According to ML-r2SCAN meta-GGA, Al₄₃Mo₃₂W₁₉Ti₆ glass (at.%) (remark: a learned potential made the glass) has a density (d) of 8.44 g/cc. At the ML-r2SCAN+rVV10 level, amorphous B56Si19Zn17Al8 oxide (remark: a learned potential made the glass) shows a density (d) of 2.53 g/cc. At the ML-r2SCAN+rVV10 level, amorphous Sr54Si36La10 oxynitride with 50% N (remark: a learned potential made the glass) shows a density (d) of 4.31 g/cc. According to ML-r2SCAN+rVV10, amorphous Ge78Hf22 oxynitride with 42% N (remark: a learned potential made the glass) has a density (d) of 5.78 g/cc. At the ML-r2SCAN+rVV10 level, amorphous Ti49Ba29Si12Ge10 oxide (remark: a learned potential made the glass) shows a density (d) of 4.26 g/cc. At the ML-r2SCAN+rVV10 level, amorphous Si56Al22Y22 oxynitride with 15% N (remark: a learned potential made the glass) shows a density (d) of 3.30 g/cc. At the ML-r2SCAN+rVV10 level, amorphous Ge77Nb23 oxide (remark: a learned potential made the glass) shows a density (d) of 3.74 g/cc. According to ML-r2SCAN+rVV10, Ge₀.₃₆Y₀.₃₅Hf₀.₂₉O₁.₁₁N₀.₄₈ glass (remark: a learned potential made the glass) has a density (d) of 6.42 g/cc. According to ML-r2SCAN meta-GGA, Fe₅₉Zr₂₁Al₂₀ glass (at.%) (remark: a learned potential made the glass) has a density (d) of 6.46 g/cc. According to ML-r2SCAN+rVV10, amorphous Zr33Al13Te35Se19 (remark: a learned potential made the glass) has a density (d) of 5.40 g/cc. At the ML-r2SCAN meta-GGA level, Fe₃₈Co₁₉La₉H₃₄ glass (at.%) (remark: a learned potential made the glass) shows a density (d) of 6.81 g/cc. At the ML-r2SCAN+rVV10 level, Na₂O–La₂O₃–B₂O₃ glass (70 mol% Na₂O, 16 mol% La₂O₃, 14 mol% B₂O₃) (remark: a learned potential made the glass) shows a density (d) of 3.61 g/cc. At the ML-r2SCAN meta-GGA level, Co₆₁Mo₁₈B₂₁ glass (at.%) (remark: a learned potential made the glass) shows a density (d) of 8.76 g/cc. At the ML-r2SCAN+rVV10 level, Al₀.₇₉Ca₀.₂₁O₁.₀₃N₀.₂₄ glass (remark: a learned potential made the glass) shows a density (d) of 3.01 g/cc. According to ML-r2SCAN+rVV10, Ga₂O₃–Al₂O₃–TeO₂ glass (57.7 mol% Ga₂O₃, 22.5 mol% Al₂O₃, 19.8 mol% TeO₂) (remark: a learned potential made the glass) has a density (d) of 4.78 g/cc. According to ML-r2SCAN+rVV10, amorphous Al10Se18Te72 (remark: a learned potential made the glass) has a density (d) of 5.29 g/cc. At the ML-r2SCAN+rVV10 level, amorphous Si31Fe26Ge24P19 oxide (remark: a learned potential made the glass) shows a density (d) of 3.13 g/cc. According to ML-r2SCAN meta-GGA, Fe₅₃Si₁₅P₃₂ glass (at.%) (remark: a learned potential made the glass) has a density (d) of 6.08 g/cc. At the ML-r2SCAN+rVV10 level, amorphous Sb17Ge9S74 (remark: a learned potential made the glass) shows a density (d) of 3.08 g/cc. At the ML-r2SCAN+rVV10 level, amorphous P22Ge11Se67 (remark: a learned potential made the glass) shows a density (d) of 3.87 g/cc. At the ML-r2SCAN+rVV10 level, amorphous B66Zn20Mg14 oxide (remark: a learned potential made the glass) shows a density (d) of 2.85 g/cc. According to ML-r2SCAN+rVV10, amorphous Ba43Ga42Hf15 oxide (remark: a learned potential made the glass) has a density (d) of 5.78 g/cc. At the ML-r2SCAN+rVV10 level, ZrO₂–Ta₂O₅–TiO₂–Lu₂O₃ glass (43.7 mol% ZrO₂, 17.5 mol% Ta₂O₅, 31.2 mol% TiO₂, 7.5 mol% Lu₂O₃) (remark: a learned potential made the glass) shows a density (d) of 6.38 g/cc. At the ML-r2SCAN meta-GGA level, Zr₇₉Si₄P₁₇ glass (at.%) (remark: a learned potential made the glass) shows a density (d) of 6.22 g/cc. At the ML-r2SCAN+rVV10 level, ZrO₂–Li₂O glass (78 mol% ZrO₂, 22 mol% Li₂O) (remark: a learned potential made the glass) shows a density (d) of 4.77 g/cc. According to ML-r2SCAN meta-GGA, Zn₇₂Y₂₀B₈ glass (at.%) (remark: a learned potential made the glass) has a density (d) of 6.32 g/cc. According to ML-r2SCAN+rVV10, amorphous La82Co18 oxide (remark: a learned potential made the glass) has a density (d) of 6.18 g/cc. According to ML-r2SCAN+rVV10, Ta₂O₅–SiO₂–HfO₂ glass (30.7 mol% Ta₂O₅, 45.8 mol% SiO₂, 23.5 mol% HfO₂) (remark: a learned potential made the glass) has a density (d) of 5.90 g/cc. According to ML-r2SCAN+rVV10, Si₀.₇₈Ca₀.₁₄B₀.₀₈O₀.₈₅N₀.₆₄ glass (remark: a learned potential made the glass) has a density (d) of 2.66 g/cc. At the ML-r2SCAN+rVV10 level, Si₀.₉Ca₀.₁O₁.₁₆N₀.₅ glass (remark: a learned potential made the glass) shows a density (d) of 2.59 g/cc. At the ML-r2SCAN+rVV10 level, ZrO₂–Ta₂O₅–BaO glass (82.2 mol% ZrO₂, 8.1 mol% Ta₂O₅, 9.7 mol% BaO) (remark: a learned potential made the glass) shows a density (d) of 5.90 g/cc. At the ML-r2SCAN+rVV10 level, Ta₂O₅–HfO₂–SiO₂ glass (46 mol% Ta₂O₅, 48.2 mol% HfO₂, 5.8 mol% SiO₂) (remark: a learned potential made the glass) shows a density (d) of 7.90 g/cc.